# Machine-learning estimates for possibly hypothetical materials (not simulated directly)

[ML-r2SCAN+rVV10] ScTe₅ [P1̄], at 300 K: heat capacity weighted anharmonic linewidth percent of frequency = 3.17
[ML-r2SCAN+U] SrP2GeO6 [P1], at 300 K: heat capacity weighted anharmonic linewidth percent of frequency = 3.72